{"compound": "Se₀.₄₃Ge₀.₂₉As₀.₁₆Bi₀.₁₂ glass", "method": "ML-r²SCAN+rVV10", "remark": "a learned potential made the glass", "density (d) [g/cm^3]": 5.04}